Rough figures, taken from calculations and perturbed at random

crystal & space group & case & theory & remark & result \\
\hline
ZrN & - & Cr on the Zr site paired with a Zr vacancy, rock-salt & approximate r2SCAN & The lowest form has the vacancy as far from the guest as the definition allows, so they may repel, and be kept together only by the definition & activation energy for migration (in all three dimensions) 3.82 eV \\
HfZrO4 & Pc & complex of Sr substituting for Hf and W in place of one Hf atom, an ordered alloy & approximate HSE06 & - & transition level below conduction band (-1/-2) 1.99 eV \\
baddeleyite-type HfO2 & - & Sc on Hf's site next to W on Hf's site & approximate HSE06 & - & ε(+1/0) measured down from the conduction band edge 2.63 eV \\
Si & Fd-3m & carbon hopping via vacancies, diamond-cubic, on Si's site, paired with a vacancy of Si, charge 0, unpaired electrons: 2 & approximate r2SCAN & If the spin changes on the way, to 0 unpaired electrons, the barrier in r2SCAN could be as low as 2.46 eV; If the spin changes on the way, to 0 unpaired electrons, the barrier in HSE06 could be as low as 2.37 eV & activation energy for migration (in all three dimensions) 2.22 eV \\
θ-Al2O3 & - & one H atom in an interstitial position immediately neighbouring a single Ga atom replacing Al & approximate HSE06 & - & binding energy with pair and constituents neutral -0.24 eV \\
diamond & - & Ge(i) in the +2 charge state & approximate r2SCAN & - & kinetic barrier to long-range diffusion (in all three dimensions) 5.18 eV \\
rhombohedral LaAlO3 & R-3c & Hf substituting for Al as a nearest neighbour of substitutional Si on the Al site & approximate HSE06 & - & binding energy (positive if they attract) (between neutral defects) -0.23 eV \\
α-quartz SiO2 & - & Ge_Si substitution paired with an oxygen atom at an interstitial site & approximate HSE06 & - & binding energy for all-neutral constituents 0.42 eV \\
zinc-blende ZnS & F-43m & Al replacing a Zn atom paired with a missing Zn atom & approximate HSE06 & - & neutral-state association energy 2.96 eV \\
α-Ge & - & complex of In substituting for Ge and S replacing a Ge atom & approximate HSE06 & a level of In_Ge–S_Ge(-1) may be missing & E(0/-1) − E_VBM 0.34 eV \\
β-Ga2O3 & - & Fe on Ga's site next to S on O's site & approximate HSE06 & Fe_Ga–S_O(+6) may not be converged; the host may rearrange around Fe_Ga–S_O(+6); S_O(+4) may not be converged; the host may rearrange around S_O(+4) & binding energy (positive if they attract) (Fermi level at the host's own trapped hole's level) 0.44 eV \\
cuprite Cu2O & - & N on the O sublattice immediately neighbouring a single Mg atom replacing Cu & approximate HSE06 & Mg_Cu–N_O(+1) has rearranged away from the named sites; Mg_Cu–N_O(0) has rearranged away from the named sites & transition level above valence band (+1/0) 0.33 eV \\
4H-SiC & - & single P atom replacing Si adjacent to the Ge_Si substitutional defect & approximate HSE06 & - & neutral binding energy 0.24 eV \\
monoclinic ZrO2 & - & nearest-neighbor pair of Y in place of one Zr atom and F replacing an O atom & approximate HSE06 & - & complex binding energy, F_O(0) + Y_Zr(-1) → F_O–Y_Zr(-1) 0.32 eV \\
bixbyite In2O3 & Ia-3 & substitutional C on the O site and substitutional C on the O site on neighbouring sites & approximate HSE06 & a level of C_O–C_O may be missing & binding energy of the +4 complex 2.92 eV \\
β-Si3N4 & P63/m & nearest-neighbour pair of a vacant Si site and the H_i defect & approximate HSE06 & the host may rearrange around v_Si–H_i(-1) & energy of the -1/-3 transition below the conduction band bottom 3.76 eV \\
La2O3 & P-3m1 & interstitial indium diffusion, hexagonal, charge +3 & approximate r2SCAN & The lowest form's or the saddle's largest moves, in the smaller cell and then in HSE06, add up to over 0.8 Å, so HSE06's value is less sure & long-range migration barrier (within the (0 0 1) plane) 0.91 eV \\
tetragonal SrTiO3 & - & vacant O site next to the H_i defect & approximate HSE06 & sensitive to the host's soft mode; the perfect host can distort, which the reference lacks & binding energy (positive if they attract) (Fermi level at mid-gap) -0.02 eV \\
wurtzite ZnO & - & Cl replacing an O atom paired with a Na_Zn substitution & approximate HSE06 & a level of Na_Zn may be missing & Fermi-level-dependent binding energy at mid-gap 0.9 eV \\
hafnon, HfSiO4 & - & N on O's site & approximate HSE06 & - & ε(0/-1) referenced to the valence band edge 2.64 eV \\
zinc-blende BAs & - & Cr in interstitial configuration, q = 0 & approximate HSE06 & At the highest saddle the closed shell isn't the lowest electronic state; If the spin changes on the way, to 4 unpaired electrons, the barrier in r2SCAN could be as low as 1.86 eV; If the spin changes on the way, to 4 unpaired electrons, the barrier in HSE06 could be as low as 1.51 eV; If the spin changes on the way, to 2 unpaired electrons, the barrier in r2SCAN in the smaller cell could be as low as 2.58 eV & migration enthalpy (in all three dimensions) 3.24 eV \\
SiGe, ordered as zinc blende (the real alloy is random) & - & Au_int in the +1 charge state & approximate HSE06 & - & kinetic barrier to long-range diffusion (in all three dimensions) 0.44 eV \\
2H-WS2 & P63/mmc & N on S's site next to Re on W's site & approximate HSE06 & the donor level of Re_W is probably too deep & binding energy for N_S(-1) + Re_W(+1) → N_S–Re_W(0) 0.52 eV \\
cubic GaAs & - & Zn at a site normally held by Ga and a single H interstitial side by side & approximate HSE06 & at or just beyond a band edge in HSE06 & 0/-2 level, VBM-referenced 1.12 eV \\
zinc-blende InP & - & O at a site normally held by P immediately neighbouring a vacancy on the P sublattice & approximate HSE06 & the host may rearrange around O_P–v_P(+2) & binding energy of the complex formed via O_P(+1) + v_P(+1) → O_P–v_P(+2) 0.41 eV \\
YF3 & - & O_i, q = -2, orthorhombic & approximate r2SCAN & - & migration barrier (within the (1 0 0) plane) 0.93 eV \\
Al & Fm-3m & fluorine migration by the interstitial mechanism, fcc & approximate r2SCAN & - & migration barrier (in all three dimensions) 0.13 eV \\
wurtzite AlN & P63mc & one C atom in place of a host N atom immediately neighbouring the C_N substitutional defect & approximate HSE06 & - & binding energy for C_N(-1) + C_N(-1) → C_N–C_N(-2) -0.4 eV \\
wurtzite GaN & - & nearest-neighbour pair of a vacant N site and Ca substituting for Ga & approximate HSE06 & - & energy released by the reaction Ca_Ga(0) + v_N(+1) → Ca_Ga–v_N(+1) 1.38 eV \\
zircon, ZrSiO4 & - & P substituting for Si beside a La atom occupying a Zr site & approximate HSE06 & - & pair binding energy (La_Zr(-1) + P_Si(-1) → La_Zr–P_Si(-2)) -0.07 eV \\
GeO2 & P3121 & P_int with charge +5, α-quartz & approximate r2SCAN & - & kinetic barrier to long-range diffusion (along [0 0 1]) 2.75 eV \\
zinc-blende BN & - & Mg-on-B substitution as a nearest neighbour of the N vacancy & approximate HSE06 & v_N can rearrange into a lower defect & energy lowering upon pairing, Mg_B(-1) + v_N(0) → Mg_B–v_N(-1) 2.7 eV \\